Estimates for ideal, clean interfaces

{"formula": "Sr3As4(010) grown on Sr3P4(010)", "xc": "ML-r2SCAN+rVV10", "work of separation W_sep [J m⁻²]": 1.2}
{"formula": "HfSiS(001) grown on In(001)", "xc": "ML-r2SCAN+rVV10", "work of separation W_sep [J m⁻²]": 0.4}
{"formula": "Mo2N(001) grown on YNiBi(100)", "xc": "ML-r2SCAN+rVV10", "remark": "this method failed a lab check: work of separation", "work of separation W_sep [J m⁻²]": 2.2}
{"formula": "NdGa2(10-11) grown on ZnSnAs2(110)", "xc": "ML-r2SCAN+rVV10", "remark": "this method failed a lab check: work of separation", "work of separation W_sep [J m⁻²]": 1.6}
{"formula": "Nb5Se4(110) grown on Li2CeP2(0001)", "xc": "ML-r2SCAN+rVV10", "remark": "this method failed a lab check: work of separation", "work of separation W_sep [J m⁻²]": 0.6}
{"formula": "CdSnAs2(100) grown on ThOTe(001)", "xc": "ML-r2SCAN+rVV10", "work of separation W_sep [J m⁻²]": 0.4}
{"formula": "CoAl(110)/OsO2(110) (rutile structure) interface", "xc": "ML-r2SCAN+rVV10", "remark": "this method has passed no lab check, and failed one on pairs that react", "work of separation W_sep [J m⁻²]": 2.9}
{"formula": "P63/mmc LiNbO2(0001) on P-3m1 MgBe2N2(0001)", "xc": "ML-r2SCAN+rVV10", "work of separation W_sep [J m⁻²]": 0.9}
{"formula": "Fm-3m ScS(100) on I4/mmm Cs2HgO2(110)", "xc": "ML-r2SCAN+rVV10", "remark": "this method failed a lab check: work of separation", "work of separation W_sep [J m⁻²]": 1.3}
{"formula": "P63/mmc Ti(0001) on I4/mcm Co2B(101)", "xc": "ML-r2SCAN+rVV10", "work of separation W_sep [J m⁻²]": 5.7}
{"formula": "NbPd3(112) grown on YScO3(110)", "xc": "ML-r2SCAN+rVV10", "remark": "this method failed a lab check: work of separation", "work of separation W_sep [J m⁻²]": 1.9}
{"formula": "K(110)/Ta2O5(100) (B-type pentoxide structure) interface", "xc": "ML-r2SCAN+rVV10", "remark": "this method failed a lab check: a work of adhesion's change between two substrates", "work of separation W_sep [J m⁻²]": 0.8}
{"formula": "Co2MnSn(111) grown on InP(111)A", "xc": "ML-r2SCAN+rVV10", "remark": "this method failed a lab check: work of separation", "work of separation W_sep [J m⁻²]": 2.9}
{"formula": "CaAl4O7(110) grown on GaAs(100)", "xc": "ML-r2SCAN+rVV10", "work of separation W_sep [J m⁻²]": 1.2}
{"formula": "I4/mmm Pa(110) on I41md NbP(001)", "xc": "ML-r2SCAN+rVV10", "work of separation W_sep [J m⁻²]": 4.3}
{"formula": "Bi(01-12) grown on Ti3Al(0001)", "xc": "ML-r2SCAN+rVV10", "work of separation W_sep [J m⁻²]": 2.4}
{"formula": "TiTc(100) grown on Cu2ZnSiS4(010)", "xc": "ML-r2SCAN+rVV10", "remark": "this method failed a lab check: work of separation", "work of separation W_sep [J m⁻²]": 2.1}
{"formula": "Fe(110)/CdF2(111) (fluorite structure) interface", "xc": "ML-r2SCAN+rVV10", "remark": "this method failed a lab check: a work of adhesion's change between two substrates", "work of separation W_sep [J m⁻²]": 1.2}
{"formula": "hexagonal La(0001) grown on WSe2(0001)", "xc": "ML-r2SCAN+rVV10", "remark": "this method failed a lab check: work of separation", "work of separation W_sep [J m⁻²]": 1.1}
{"formula": "Te(10-10) grown on cubic HfO2(111)", "xc": "ML-r2SCAN+rVV10", "work of separation W_sep [J m⁻²]": 0.3}
{"formula": "CuSe2(010) grown on BaAg5(11-21)", "xc": "ML-r2SCAN+rVV10", "work of separation W_sep [J m⁻²]": 1.6}
{"formula": "hexagonal GaN(10-10) grown on Zn2SnO4(101) [spinel (111)]", "xc": "ML-r2SCAN+rVV10", "work of separation W_sep [J m⁻²]": 2.2}
{"formula": "C2/m NbAs2(10-1) on Fm-3m Pd(100)", "xc": "ML-r2SCAN+rVV10", "work of separation W_sep [J m⁻²]": 3.1}
{"formula": "Sc3InN(110) grown on Tb(10-11)", "xc": "ML-r2SCAN+rVV10", "work of separation W_sep [J m⁻²]": 2.2}
{"formula": "PdHg(101) grown on Al(100)", "xc": "ML-r2SCAN+rVV10", "work of separation W_sep [J m⁻²]": 2.5}
{"formula": "AlB2(0001) grown on NaMgAs(001)", "xc": "ML-r2SCAN+rVV10", "remark": "this method failed a lab check: work of separation", "work of separation W_sep [J m⁻²]": 0.7}
{"formula": "I4/mcm Nb5Si3(110) on I4/mcm Mo5Si3(110)", "xc": "ML-r2SCAN+rVV10", "work of separation W_sep [J m⁻²]": 5.7}
{"formula": "6H SiC(0001)B grown on hexagonal GaN(0001)A", "xc": "ML-r2SCAN+rVV10", "work of separation W_sep [J m⁻²]": 6.3}
{"formula": "Co2FeAl(111) grown on MgAg(100)", "xc": "ML-r2SCAN+rVV10", "work of separation W_sep [J m⁻²]": 3}
{"formula": "Ta2C(10-10) grown on MgTa2O6(101)", "xc": "ML-r2SCAN+rVV10", "remark": "this method failed a lab check: work of separation", "work of separation W_sep [J m⁻²]": 2.3}
{"formula": "P3m1 CuScS2(11-20) on Cmcm CaPtO3(011)", "xc": "ML-r2SCAN+rVV10", "work of separation W_sep [J m⁻²]": 1.7}
{"formula": "B13C2(01-12) grown on SnSe(100) (Pnma)", "xc": "ML-r2SCAN+rVV10", "remark": "this method failed a lab check: work of separation", "work of separation W_sep [J m⁻²]": 1.7}